| compound | symmetry | case | theory | remark | result |
|---|---|---|---|---|---|
| C20H10F6 | #15 | - | ML-r2SCAN | without LO-TO splitting | highest phonon wavenumber at q = 0 (without LO–TO splitting) 3033 cm⁻¹ |
| SnGeS3 (001) | #11 | - | ML-r2SCAN+rVV10 | - | VBM depth below vacuum 5.73 eV |
| C6In8FeN10O2S2 | #15 | - | ML-HSE06 | - | predicted E_gap 1.64 eV |
| AlAs–Al0.3125Ga0.6875As0.875Sb0.125 heterointerface (substrate: InP(001)) | - | - | ML-HSE06 with spin–orbit coupling | this method failed a lab check | valence band offset E_v(AlAs) − E_v(Al0.3125Ga0.6875As0.875Sb0.125) -0.51 eV |
| CoAs2 | P21/c | C on As's site | ML-r2SCAN with HSE06 band edges | further charges may be stable | acceptor ionization energy (0/-) 0.07 eV |
| K8LiAg7I16 | #136 | - | ML-r2SCAN+rVV10 | - | m_h* 1.26 m0 |
| InAlAs (In content 62.5%)–In0.375Al0.625As0.875Sb0.125 heterointerface (substrate: GaSb(110)) | - | - | ML-HSE06 with spin–orbit coupling | this method failed a lab check | conduction band offset E_c(In0.375Al0.625As0.875Sb0.125) − E_c(In0.625Al0.375As) 0.25 eV |
| hexagonal InN (0001)B with a cubic SrTiO3 (100) overlayer, coincidence cell 2 | - | - | ML-r2SCAN+rVV10 | this method failed a lab check | interfacial work of separation 2.09 J m-2 |
| glassy TeLaAlOx (Te:La:Al = 63:33:4) | - | - | ML-r2SCAN+rVV10 | a learned potential made the glass | gravimetric density 5.56 g/cm³ |
| Cs5CuO2S (100) | #123 | - | ML-r2SCAN+rVV10 | - | VBM depth below vacuum 1.60 eV |
| Au3TaS4 | #215 | - | ML-HSE06 | - | high-frequency dielectric constant 5.80 |
| SiGe (100) contacted by VB2 | - | - | ML-r2SCAN | - | interfacial energy γ 1.77 J m-2 |
| glassy lanthanum magnesium oxide (Mg/(La+Mg) = 0.21) | - | - | ML-r2SCAN+rVV10 | a learned potential made the glass | E 81 GPa |
| Ag7HgSnTa7O24 | #146 | - | ML-r2SCANh | without LO-TO splitting | highest phonon wavenumber at q = 0 (without LO–TO splitting) 920 cm⁻¹ |
| rock salt-structured LiCl (001)–Sn (100) interface | - | - | ML-r2SCAN+rVV10 | this method failed a lab check | interfacial work of separation 0.25 J m-2 |
| glassy AlZrPbOx (Al:Zr:Pb = 53:37:10) | - | - | ML-r2SCAN with HSE06's shift | a learned potential made the glass; this method failed a lab check | predicted E_Tauc 4.74 eV |
| Co3Rh4Pt | #187 | - | ML-PBEsol | - | compression modulus 262 GPa |
| C8H6AgN3O2 | #14 | - | ML-r2SCAN | - | high-frequency dielectric constant 3.35 |
| Zn in contact with HfSiO4, with 2 O/nm² at the interface | - | - | ML-r2SCAN | a learned potential made the glass; this method failed a lab check | EWF 4.62 eV |
| YCoO5 | C2/c | - | ML-HSE06 | - | predicted E_gap 1.96 eV |
| Hg2ReO5 | P21/c | - | ML-r2SCAN | - | m_h* 3.06 m0 |
| hexagonal LiO (0001)/rhombohedral InSe (0001) | - | - | ML-r2SCAN+rVV10 with HSE06 band edges | - | valence band offset E_v(LiO) − E_v(InSe) 0.55 eV |
| RbAlH4 | P2/c | - | ML-r2SCAN | - | compression modulus 18.4 GPa |
| Zn2Sn2SbAs3 | #5 | - | ML-r2SCAN+rVV10 | - | ΔH_f -0.18 eV atom⁻¹ |